Estimates for ideal, clean interfaces

At the ML-estimated r2SCAN+rVV10 level, the niobium diselenide (0001) (P6_3/mmc)/barium aluminate (0001) (P6_322) interface (remark: this method failed a lab check: work of separation) shows a W_sep of 0.47 J/m2.

At the ML-estimated r2SCAN+rVV10 level, the iron(100) (Im-3m)/tantalum(100) (Im-3m) interface shows a W_sep of 4.3 J/m2.

At the ML-estimated r2SCAN+rVV10 level, the strontium titanate (100) (Pm-3m)/zinc aluminum selenide (100) (I-4) interface shows a W_sep of 0.4 J/m2.

According to ML-estimated r2SCAN+rVV10, the aluminum(111)/Ta-terminated ditantalum nitride (0001) interface (remark: this method has passed no lab check, and failed one on pairs that react) has a W_sep of 4.35 J/m2.

At the ML-estimated r2SCAN+rVV10 level, the AlTi4N3(0001) (P6_3/mmc)/cobalt monogermanide (100) (C2/m) interface shows a W_sep of 4.25 J/m2.

According to ML-estimated r2SCAN+rVV10, the Fe3Al2Si4(001) (Cmcm)/hafnium disulfide (0001) (P-3m1) interface (remark: this method failed a lab check: work of separation) has a W_sep of 1.29 J/m2.

According to ML-estimated r2SCAN+rVV10, the PrMg(110) (Pm-3m)/titanium nitride (100) (Fm-3m) interface has a W_sep of 1.65 J/m2.

At the ML-estimated r2SCAN+rVV10 level, the sodium phosphide (10-10) (P6_3/mmc)/selenium(10-10) (P3_121) interface shows a W_sep of 0.98 J/m2.

At the ML-estimated r2SCAN+rVV10 level, I4/m Nb4N5(001) on P4/nmm ZrSiS(001) shows a W_sep of 1.24 J/m2.

According to ML-estimated r2SCAN+rVV10, the Pm(0001) (P6_3/mmc)/Nb2B3(010) (Cmcm) interface has a W_sep of 3.1 J/m2.

According to ML-estimated r2SCAN+rVV10, the beryllium(10-11) (P6_3/mmc)/niobium monoxide (100) (Pm-3m) interface has a W_sep of 3.57 J/m2.

According to ML-estimated r2SCAN+rVV10, the yttrium(0001)/TaN-terminated ε-TaN-type tantalum nitride (11−21) interface (remark: this method has passed no lab check, and failed one on pairs that react) has a W_sep of 3.25 J/m2.

According to ML-estimated r2SCAN+rVV10, the copper(100) (Fm-3m)/Nb2B3(111) (Cmcm) interface has a W_sep of 3.31 J/m2.

At the ML-estimated r2SCAN+rVV10 level, Sn(100) on NaCl(001) (rock salt structure) (remark: this method failed a lab check: a work of adhesion's change between two substrates) shows a W_sep of 0.28 J/m2.

At the ML-estimated r2SCAN+rVV10 level, Rh(001) on Al-ended AlB2(0001) (aluminium diboride structure) (remark: this method has passed no lab check, and failed one on pairs that react) shows a W_sep of 5.87 J/m2.

According to ML-estimated r2SCAN+rVV10, the ZrRh3(110) (Pm-3m)/YRh2(100) (Fd-3m) interface has a W_sep of 3.95 J/m2.

According to ML-estimated r2SCAN+rVV10, I4/mcm Pt3Ge(101) on I4/mcm TiSb2(110) has a W_sep of 2.9 J/m2.

According to ML-estimated r2SCAN+rVV10, the krypton difluoride (112) (I4/mmm)/germanium telluride (100) (Fm-3m) interface has a W_sep of 1.7 J/m2.

According to ML-estimated r2SCAN+rVV10, the FeAl3Si2(001) (Pbcn)/TaIr3(100) (Pm-3m) interface has a W_sep of 5.53 J/m2.

According to ML-estimated r2SCAN+rVV10, the silver(111)/osmium dioxide (110) interface (remark: this method has passed no lab check, and failed one on pairs that react) has a W_sep of 1.44 J/m2.

At the ML-estimated r2SCAN+rVV10 level, the TaMoN(001) (P4/nmm)/LaCuO2(01-12) (R-3m) interface (remark: this method failed a lab check: work of separation) shows a W_sep of 1.3 J/m2.

At the ML-estimated r2SCAN+rVV10 level, the yttrium dihydride (110) (Fm-3m)/Pd7Se2(001) (P2_1/c) interface shows a W_sep of 2.85 J/m2.

At the ML-estimated r2SCAN+rVV10 level, the triiron silicide (110) (Fm-3m)/molybdenum dioxide (010) (P2_1/c) interface shows a W_sep of 2.27 J/m2.

At the ML-estimated r2SCAN+rVV10 level, the RbErO2(0001) (R-3m)/cesium lead bromide (100) (Pm-3m) interface shows a W_sep of 0.29 J/m2.